Estimates for ideal, clean interfaces

## I4/mcm Fe2B(101) on Pm-3m ThTe(110)
estimated r²SCAN+rVV10 results
work of separation: 2.79 J/m²

## Ge2ON2 (110) with an Ir3Si4 (100) overlayer
estimated r²SCAN+rVV10 results
remark: this method failed a lab check: work of separation
work of separation: 2.35 J/m²

## P6/mmm YSi2(10-10) on I4/m Zr5Te4(110)
estimated r²SCAN+rVV10 results
work of separation: 1.2 J/m²

## copper indium diselenide (101) with a potassium tetrachloropalladate(II) (100) overlayer
estimated r²SCAN+rVV10 results
work of separation: 0.21 J/m²

## R-3c NaNO3(10-14) on P42/mbc SeO2(100)
estimated r²SCAN+rVV10 results
work of separation: 0.31 J/m²

## hafnium dihydride (101) with a Nb6C5 (11-1) overlayer
estimated r²SCAN+rVV10 results
work of separation: 3.26 J/m²

## lanthanum (111)/titanium dioxide (100) (rutile type) interface
estimated r²SCAN+rVV10 results
remark: this method failed a lab check: a work of adhesion's change between two substrates
work of separation: 2.06 J/m²

## Bi2In4S9 (100) with an aluminum (110) overlayer
estimated r²SCAN+rVV10 results
remark: this method failed a lab check: work of separation
work of separation: 0.68 J/m²

## Pm-3n W(110) on P21/m TaS3(10-1)
estimated r²SCAN+rVV10 results
work of separation: 2.83 J/m²

## δ-NbN (100) with a niobium monoxide (110) overlayer
estimated r²SCAN+rVV10 results
work of separation: 1.88 J/m²

## Im-3m Cr(100) on Im-3m Na(110)
estimated r²SCAN+rVV10 results
work of separation: 1.04 J/m²

## ceria (111) with a bismuth (01-12) overlayer
estimated r²SCAN+rVV10 results
remark: this method failed a lab check: work of separation
work of separation: 0.57 J/m²

## magnesium germanide (111) with a calcium sulfide (100) overlayer
estimated r²SCAN+rVV10 results
work of separation: 0.76 J/m²

## TiRu (111) with a SrPd5 (10-10) overlayer
estimated r²SCAN+rVV10 results
work of separation: 4.52 J/m²

## silver aluminum selenide (101) with a niobium (110) overlayer
estimated r²SCAN+rVV10 results
remark: this method failed a lab check: work of separation
work of separation: 2.26 J/m²

## Pd5B2 (201) with a ruthenium diboride (100) overlayer
estimated r²SCAN+rVV10 results
work of separation: 3.6 J/m²